Machine-learning estimates, not calculations

Task: estimate the ML-estimated r2SCAN+rVV10 result for Ti4O5(101) on Cu3TaTe4(110) (remark: this method failed a lab check: work of separation).
Answer: ideal work of separation (W_sep) 1.61 J/m^2

Q: What does ML-estimated r2SCAN+rVV10 give for RuAl(100) on Sb(0001)?
A: The ideal work of separation (W_sep) is 3.63 J/m^2.

Task: estimate the ML-estimated r2SCAN+rVV10 result for C2/m NbTe2(20-1) on I4/mmm In(101).
Answer: ideal work of separation (W_sep) 0.62 J/m^2

Task: estimate the ML-estimated r2SCAN+rVV10 result for YIr2(111) on CdCN2(01-12) (remark: this method failed a lab check: work of separation).
Answer: ideal work of separation (W_sep) 1.79 J/m^2

Task: estimate the ML-estimated r2SCAN+rVV10 result for Ta5Ge3(110) on Mo5Si3(110).
Answer: ideal work of separation (W_sep) 5.48 J/m^2

Q: What does ML-estimated r2SCAN+rVV10 give for Im-3m Cr(110) on Pm-3m FeNi3(100)?
A: The ideal work of separation (W_sep) is 5.16 J/m^2.

Q: What does ML-estimated r2SCAN+rVV10 give for tetragonal MoO2(001) on CaTe(100) (remark: this method failed a lab check: work of separation)?
A: The ideal work of separation (W_sep) is 0.79 J/m^2.

Task: estimate the ML-estimated r2SCAN+rVV10 result for YPt3(111) on Ba3As2O8(0001) (remark: this method failed a lab check: work of separation).
Answer: ideal work of separation (W_sep) 1.06 J/m^2

Task: estimate the ML-estimated r2SCAN+rVV10 result for a film of Pt(111) on Ta2O5(110) (B-type pentoxide structure) (remark: this method failed a lab check: a work of adhesion's change between two substrates).
Answer: separation work 1.17 J/m^2

Q: What does ML-estimated r2SCAN+rVV10 give for ZnTe(111)B on PbS(111)?
A: The ideal work of separation (W_sep) is 0.64 J/m^2.

Task: estimate the ML-estimated r2SCAN+rVV10 result for RbLaS2(10-14) on NiBr2(0001).
Answer: ideal work of separation (W_sep) 0.32 J/m^2

Q: What does ML-estimated r2SCAN+rVV10 give for HfMo2(110) on MnIr(112)?
A: The ideal work of separation (W_sep) is 5.03 J/m^2.

Task: estimate the ML-estimated r2SCAN+rVV10 result for ZrB12(110) on NaBr(110) (remark: this method failed a lab check: work of separation).
Answer: ideal work of separation (W_sep) 0.68 J/m^2

Q: What does ML-estimated r2SCAN+rVV10 give for P-3m1 PtSe2(0001) on Fm-3m NaF(100) (remark: this method failed a lab check: work of separation)?
A: The ideal work of separation (W_sep) is 0.27 J/m^2.

Task: estimate the ML-estimated r2SCAN+rVV10 result for SnS(100) on MgMoN2(10-12).
Answer: ideal work of separation (W_sep) 0.64 J/m^2

Q: What does ML-estimated r2SCAN+rVV10 give for I41/amd Sn(110) on Fm-3m LaP(100) (remark: this method failed a lab check: work of separation)?
A: The ideal work of separation (W_sep) is 1.04 J/m^2.